{"compound": "Cu-Ag-V-Co compound Cu2Ag6V3Co2", "space_group": "Pmma", "method": "ML-r²SCAN", "ΔEf [eV per atom]": 0.1}